A fitted model's guesses for possibly hypothetical materials.

At the ML-r²SCAN level, La$_{3}$Bi in contact with a-SiO$_{2}$ (remark: a learned potential made the glass; this method failed a lab check) shows a WF_eff of 3.1 eV.
At the ML-r²SCAN level, the (11$\bar{2}$0) face of hexagonal Ba$_{6}$YPt$_{3}$ in P6$_{3}$mc, hexagonal shows an electron work function of 2.3 eV.
According to ML-r²SCAN, tetragonal ScNb$_{2}$Al in P4/mmm, tetragonal has a formation energy per atom of -0.2 eV/atom.
At the ML-HSE level, Rb2NaVI6 in R-3m shows a predicted bandgap of 1.8 eV.